* monoclinic Na2ZnSi2S6 (Cc), at a temperature of 300 K: ML-DFT-r2SCAN CV per unit volume 1.6 MJ/(m³ K)
* trigonal BaRaSr2Ca2Mg2O8 (P3m1): ML-r2SCAN + spin-orbit coupling spin-splitting coefficient α for conduction electrons 0.074 eV Å
* K2Nb3Cl9 (C2/m): ML-r2SCAN+rVV10 energy of the next conduction band above the lowest one 0.0 eV
* orthorhombic Sc3CuGe2S4 (Pnma): ML-r2SCAN+rVV10 largest principal plasma frequency 2.9 eV